Estimates for ideal, clean interfaces

Cu3Au-type HfIr3(110) on a cubic BAs(110) substrate / estimated r2SCAN+rVV10 (remark: this method failed a lab check: work of separation) / work of separation 4.09 J/m²
Fm-3m Pt(111) on P63/mmc Na3Sb(0001) / estimated r2SCAN+rVV10 (remark: this method failed a lab check: work of separation) / work of separation 1.6 J/m²
cubic LaMg(110) on a mullite-type Bi2Al4O9(010) substrate / estimated r2SCAN+rVV10 (remark: this method failed a lab check: work of separation) / work of separation 2.74 J/m²
Cu3Au-type HfIr3(111) on a monoclinic TaSb2(10-1) substrate / estimated r2SCAN+rVV10 / work of separation 2.48 J/m²
hexagonal Pd2Ge(10-10) on a trigonal SrMg2Bi2(10-11) substrate / estimated r2SCAN+rVV10 (remark: this method failed a lab check: work of separation) / work of separation 1.42 J/m²
bcc Cr(100) on a hexagonal NiSb(10-11) substrate / estimated r2SCAN+rVV10 / work of separation 3.29 J/m²
hexagonal Pt2Si3(0001) on a TiSi2(010) (Cmcm) substrate / estimated r2SCAN+rVV10 / work of separation 3.23 J/m²
orthorhombic ScSi(001) on a trigonal Sm2O2S(0001) substrate / estimated r2SCAN+rVV10 (remark: this method failed a lab check: work of separation) / work of separation 1.29 J/m²
cubic BaNbO3(110) on an α-Tl(0001) substrate / estimated r2SCAN+rVV10 / work of separation 0.64 J/m²
Cu3Au-type HfIr3(100) on a perovskite KTaO3(100) substrate / estimated r2SCAN+rVV10 (remark: this method failed a lab check: work of separation) / work of separation 1.13 J/m²
P6/mmm SrPd5(10-10) on Pmmn Cu3Sn(001) / estimated r2SCAN+rVV10 / work of separation 3.12 J/m²
P21/m V2O5(001) on F-43m BAs(110) / estimated r2SCAN+rVV10 / work of separation 0.81 J/m²